compound & space group & theory & remark & result \\
\hline
UCd$_{2}$O$_{5}$ & P2$_{1}$/c & ML-DFT (r2SCAN) & - & hole mass 3.3 m_e \\
Nd2BiFe3O9 & P63cm & ML-hybrid DFT (HSE06) & 4f levels left out & predicted band gap 2.97 eV \\
cubic BP(110) covered by orthorhombic Mg$_{2}$SiO$_{4}$(101) & - & ML-r²SCAN+rVV10 with HSE06 band edges & - & valence offset (film less substrate) -2.59 eV \\
cubic LaZn(100)/matlockite-type PbBrF(001) Schottky contact & - & ML-r²SCAN+rVV10 with HSE06 band edges & this method failed a lab check & electron barrier 0.27 eV \\